Formula & Symmetry & Theory & Spin-orbit-corrected formation energy per atom [eV atom⁻¹] \\
\hline
BaIn2ZrCl8 & P2/m & ML-r2SCAN+rVV10 & -1.92 \\
Ti12NiZn3 & Pmmm, #47 & ML-r2SCAN meta-GGA & -0.12 \\
NaCaTaSe4 & P21/m, #11 & ML-r2SCAN+rVV10 & -1.36 \\
KTlMo2O8 & P-3m1 & ML-r2SCAN meta-GGA & -1.87 \\